Estimated by a model fitted to DFT

compound, method, ideal work of separation (W_sep) [J/m2]
C2/m Hf₂Te (100)/Cmcm CrB (111) interface, ML-r²SCAN+rVV10, 2.72
Pmmn Cu3Ge(001) on Pm-3m YbIn(100), ML-r²SCAN+rVV10, 2.25